Estimates, from a fitted model

Assume the ML-estimated Debye temperature θ_D of Nb5GeGa2 is 372 kelvin.
RT ML-estimated Debye temperature θ_D of CeTa4Cu3O12: 423 kelvin
Under ambient conditions, WAs has an ML-estimated θ_D of 310 K.
Right, the ML-estimated Debye temperature Θ_D of Li2Lu2Sn is 240 K.